Q: What does ML-r2SCAN with hybrid band edges give for amorphous Ti0.8Zr0.2O2 on 4H-SiC (remark: a learned potential made the glass; this method failed a lab check)?
A: The conduction band offset (Ti$_{0.8}$Zr$_{0.2}$O$_2$ minus 4H-SiC) is -0.36 eV.

Q: What does ML-DFT (r2SCAN) give for orthorhombic Sr$_4$Zn$_3$Co$_6$Ge$_3$As in Pmm2, No. 25?
A: The B$_0$ is 59 GPa.

Task: estimate the ML-DFT (r2SCAN) result for crystalline IrC in contact with amorphous ZrO$_2$ (remark: a learned potential made the glass; this method failed a lab check).
Answer: effective metal work function 4.53 eV

Q: What does ML-DFT (PBEsol) give for trigonal Sc$_3$ZnCo$_{10}$Ge in P3, No. 143?
A: The bulk resistivity at room temperature is 79 uOhm cm.

Task: estimate the ML-hybrid DFT (HSE06) result for the (210) surface of Cs2NaMoF6 in Fm-3m (from the bulk band edges).
Answer: ionization potential (IP) 4.45 eV

Q: What does ML-hybrid DFT (HSE06) give for triclinic BiLuCrO$_7$ in P$\bar{1}$, No. 2?
A: The estimated band gap is 2.95 eV.

Task: estimate the ML-DFT (r2SCAN) result for melt-quenched amorphous Al$_{0.48}$Si$_{0.42}$Y$_{0.1}$O$_{1.06}$N$_{0.43}$ (remark: a learned potential made the glass).
Answer: ΔE$_{form}$ -2.50 eV/atom

Task: estimate the ML-RPBE result for a (10$\bar{1}$0)-oriented surface of hexagonal Ti$_6$GaSb$_2$ in P$\bar{6}$2m, No. 189.
Answer: N adsorption energy (RPBE) -2.87 eV

Q: What does ML-DFT (r2SCAN) give for amorphous Si51Mg49 oxynitride with 18% N (remark: a learned potential made the glass)?
A: The ΔE$_{form}$ is -2.56 eV/atom.

Task: estimate the ML-r2SCAN with HSE06's shift result for melt-quenched amorphous Si$_{0.8}$Zn$_{0.2}$O$_{1.31}$N$_{0.33}$ (remark: a learned potential made the glass; this method failed a lab check).
Answer: estimated optical band gap (Tauc) 4.77 eV

Q: What does ML-DFT (r2SCAN) give for the (113) surface of Zr4AgCd3 in P4/mmm?
A: The surface energy per unit area is 1.54 J/m^2.

Task: estimate the ML-HSE06 with spin–orbit coupling result for the Ge$_{0.15625}$Si$_{0.84375}$–ZnSe heterointerface on Si(001) (remark: this method failed a lab check).
Answer: ΔE$_c$ (ZnSe relative to Si$_{0.84375}$Ge$_{0.15625}$) 0.24 eV

Q: What does ML-hybrid DFT (HSE06) give for a N dopant on an O site ($\mathrm{N_{O}}$) in orthorhombic Ta$_3$VO$_8$ in Cmmm, No. 65 (remark: further charges may be stable)?
A: The charge-state transition level (+/0) referenced to the VBM is 0.03 eV.

Task: estimate the ML-r2SCAN+rVV10 result for amorphous Nb70Y16Si14 oxide (remark: a learned potential made the glass).
Answer: material density 4.25 g cm⁻³

Q: What does ML-DFT (r2SCAN) give for rhombohedral Ca$_4$ZnSn$_3$Pd$_6$ in R$\bar{3}$m, No. 166?
A: The G-modulus is 28.4 GPa.

Q: What does ML-hybrid DFT (HSE06) give for NiMoF6 in R-3m?
A: The estimated band gap is 2.23 eV.

Q: What does ML-r2SCAN+rVV10 with HSE06 band edges give for Fm-3m LiI(100) on Pnma SnSe(100), fit 2?
A: The ΔE$_v$ (LiI relative to SnSe) is -1.49 eV.

Q: What does ML-DFT (r2SCAN) give for a (112)-oriented surface of orthorhombic Ba$_2$ScInS$_5$ in Cmc2$_1$, No. 36?
A: The surface energy per unit area is 0.58 J/m^2.

Q: What does ML-r2SCAN+rVV10 with HSE06 band edges give for SrGa$_4$O$_7$(110) [C2/c] with a Co$_2$FeAl(110) [Fm$\bar{3}$m] overlayer, fit 2 (remark: this method failed a lab check)?
A: The barrier height Φ$_{Bn}$ is 0.78 eV.

Q: What does ML-r2SCAN+rVV10 with HSE06 band edges give for the Cu interstitial ($\mathrm{Cu_{i}}$) in trigonal Ge$_3$TeSe$_2$ in P3m1, No. 156 (in the growth limit that most favours this defect) (remark: further charges may be stable)?
A: The formation energy ΔE$_f$ with the Fermi level at the center of the bandgap is 1.21 eV.

Task: estimate the ML-r2SCAN+U result for triclinic Sr$_2$CrPuO$_6$ in P$\bar{1}$, No. 2.
Answer: electron effective mass 7.2 m₀

Q: What does an ML model of the study of a defect (r2SCAN, against HSE06's band edges) give for the Ru interstitial ($\mathrm{Ru_{i}}$) in alpha-BiTaO$_4$ (remark: further charges may be stable)?
A: The E$_f$(defect) at E$_F$ = (E$_V$ + E$_C$)/2 for the most favorable chemical potentials is 1.80 eV.

Q: What does ML-r2SCAN+D4 give for a (101)-oriented surface of monoclinic SrSe$_2$I$_2$ in C2/m, No. 12?
A: The surface energy per unit area is 0.18 J/m^2.

Q: What does ML-DFT (r2SCAN) give for cubic Sr$_2$VTeO$_6$ in Fm$\bar{3}$m, No. 225?
A: The G-modulus is 92 GPa.